Read every value below as a machine-learned estimate of what the stated method would give, not as a calculation or measurement. Some random noise has been added.

Note that the estimated HSE06 binding energy of the added interstitial for an extra N atom between lattice sites added to a vacancy decorated with three Mg on adjacent substitutional sites in silicon (remark: all defects neutral) is 4.04 eV.
For reference, the estimated HSE06 binding energy (drop in energy from two distant neutral defects to one neutral pair) for one Cu atom in place of a host Cd atom with N at a site normally held by Te as its nearest neighbour in CdTe (F-43m) is about 0.2 eV.
This section concerns a pair of adjacent defects in zinc-blende ZnS comprising Ge at a site normally held by Zn and Mn at a site normally held by Zn, whose neutral binding energy (referenced to the two isolated neutral defects, positive if pairing is favoured) in estimated HSE06 is about 1.3 eV.
Within estimated r2SCAN, the interface segregation energy (lowest-energy interface site minus semiconductor bulk site) for As on a host lattice site at the interface between MoAl5 and Ge(111) (remark: an idealized interface) comes to about -1.4 eV.
We report the estimated r2SCAN+rVV10 relaxed film-substrate work of separation for the Co(0001)/Y2SiO5(-111) (X2 oxyorthosilicate structure) interface with N impurities at 4.0e14 cm⁻² (remark: this method failed a lab check: a work of adhesion's change between two substrates) as 0.82 J/m².
For a layer of Mo(110) on a substrate of BaO-ended cubic perovskite-type BaTiO3(001) with 9.5 B atoms per square nanometre sandwiched between them (remark: not checked against measurements), we find the estimated r2SCAN work of separation to be about 0.99 J/m2.
The total binding energy (energy released on assembling the neutral cluster from isolated neutral defects) that estimated HSE06 assigns to a monovacancy with one P and two Sb substituted in its first shell in Ge (Fd-3m) is 4.4 eV.
For the Ag(111)/fluorite-type NiSi2(111) boundary decorated with 0.86 ML of Ti (remark: not checked against measurements), the relaxed work of separation (cost per unit area of detaching the film, with the impurity on the more favourable face) expected from estimated r2SCAN is 2.11 J/m2.
Note that the estimated HSE06 pair binding energy (energy of the isolated neutral defects minus that of the neutral pair) for the first-neighbour pair formed by the Na_i defect and the Li_i defect in silicon is about 0.8 eV.
The predicted interfacial work of separation for an interface holding 5.7e14 B atoms per square centimetre between In(101) and Al-ended AlB2(0001) (aluminium diboride structure) (remark: this method has passed no lab check, and failed one on pairs that react), using estimated r2SCAN+rVV10, is 1.00 J/m².
Property: relaxed work of adhesion; system: the Ti(0001)/Al-ended 211 MAX-type Ti2AlC(0001) interface with Cl impurities at 1.4e15 cm⁻² (remark: not checked against measurements); estimated r2SCAN value: 0.7 J/m².
With estimated HSE06, the binding energy (energy released when two neutral defects form a neutral pair) for Cd on the Cu sublattice with Ni on the Cu sublattice as its nearest neighbour in cuprite Cu2O is 1.5 eV.
With estimated r2SCAN, the segregation energy for the Sr5Ge3/Si(110) interface with the Cu interstitial (remark: an idealized interface) is -1.1 eV.
The estimated r2SCAN+rVV10 work of separation after relaxation for the Ir(111)-on-CeO2(111) (fluorite structure) interface carrying 1.0e15 B atoms per square centimetre (remark: this method failed a lab check: a work of adhesion's change between two substrates) is about 3.24 J/m2.
